{"compound": "PdTeS4", "space_group": "P2/m, No. 10", "system": "at 300 K", "method": "ML-r²SCAN+rVV10", "κ_L [W m-1 K-1]": 6.7}
{"compound": "Al4SnSb2Te", "space_group": "Cm, No. 8", "system": "at 300 K", "method": "ML-r²SCAN+rVV10", "κ_L [W m-1 K-1]": 20.4}
{"compound": "Ac2SnTe4", "space_group": "C2/m, No. 12", "system": "at 300 K", "method": "ML-r²SCAN+rVV10", "κ_L [W m-1 K-1]": 0.85}
{"compound": "CdTi2O2(PO4)2", "space_group": "P21/c, No. 14", "system": "at 300 K", "method": "ML-DFT-r2SCAN", "κ_L [W m-1 K-1]": 2.80}
{"compound": "Sr5(PO4)3I", "space_group": "P63/m, No. 176", "system": "at 300 K", "method": "ML-DFT-r2SCAN", "κ_L [W m-1 K-1]": 1.12}
{"compound": "Pd(PO4)F", "space_group": "P21/c, No. 14", "system": "at 300 K", "method": "ML-r²SCAN+U", "κ_L [W m-1 K-1]": 7.8}
{"compound": "SrRh2(P2O7)2", "space_group": "P-1", "system": "at 300 K", "method": "ML-r²SCAN+U", "κ_L [W m-1 K-1]": 3.06}
{"compound": "rubidium nickel tribromide", "space_group": "P63/mmc, No. 194", "system": "at 300 K", "method": "ML-r²SCAN+U", "κ_L [W m-1 K-1]": 0.88}
{"compound": "NbSeBr", "space_group": "Pmmn, No. 59", "system": "at 300 K", "method": "ML-r²SCAN+U+rVV10", "κ_L [W m-1 K-1]": 7.7}
{"compound": "GaInO3", "space_group": "P63/mmc", "system": "at 300 K", "method": "ML-DFT-r2SCAN", "κ_L [W m-1 K-1]": 21.5}
{"compound": "Sr3Ti2O7", "space_group": "I4/mmm, No. 139", "system": "at 300 K", "method": "ML-DFT-r2SCAN", "κ_L [W m-1 K-1]": 4.6}
{"compound": "NaTi2MnO6", "space_group": "C2/c", "system": "at 300 K", "method": "ML-r²SCAN+U", "κ_L [W m-1 K-1]": 4.1}
{"compound": "ZnInGaS4", "space_group": "P21/m", "system": "at 300 K", "method": "ML-DFT-r2SCAN", "κ_L [W m-1 K-1]": 3.7}
{"compound": "sodium orthoantimonate", "space_group": "P2/c, No. 13", "system": "at 300 K", "method": "ML-DFT-r2SCAN", "κ_L [W m-1 K-1]": 3.34}
{"compound": "Zn4Bi6O12Se", "space_group": "I-43m, No. 217", "system": "at 300 K", "method": "ML-DFT-r2SCAN", "κ_L [W m-1 K-1]": 1.52}
{"compound": "BaSrNbNO3", "space_group": "P-1", "system": "at 300 K", "method": "ML-DFT-r2SCAN", "κ_L [W m-1 K-1]": 1.66}
{"compound": "Ge3P4", "space_group": "P-43m, No. 215", "system": "at 300 K", "method": "ML-DFT-r2SCAN", "κ_L [W m-1 K-1]": 26.5}
{"compound": "NdGa2O4Br", "space_group": "Pm, No. 6", "system": "at 300 K", "method": "ML-DFT-r2SCAN", "κ_L [W m-1 K-1]": 4.7}
{"compound": "strontium lutetium oxide", "space_group": "Cmcm, No. 63", "system": "at 300 K", "method": "ML-DFT-r2SCAN", "κ_L [W m-1 K-1]": 9.1}
{"compound": "AgIn3P2Te2", "space_group": "P-4m2, No. 115", "system": "at 300 K", "method": "ML-r²SCAN+rVV10", "κ_L [W m-1 K-1]": 1.92}
{"compound": "ordered Ca2Sn0.5Ge0.5", "space_group": "Immm, No. 71", "system": "at 300 K", "method": "ML-DFT-r2SCAN", "κ_L [W m-1 K-1]": 2.67}
{"compound": "BaLaFeS4", "space_group": "P21/m, No. 11", "system": "at 300 K", "method": "ML-DFT-r2SCAN", "κ_L [W m-1 K-1]": 0.88}
{"compound": "Ca4MnNd3O12", "space_group": "I222", "system": "at 300 K", "method": "ML-r²SCAN+U", "κ_L [W m-1 K-1]": 2.88}
{"compound": "LiBaBi", "space_group": "P63/mmc, No. 194", "system": "at 300 K", "method": "ML-r²SCAN+rVV10", "κ_L [W m-1 K-1]": 3.29}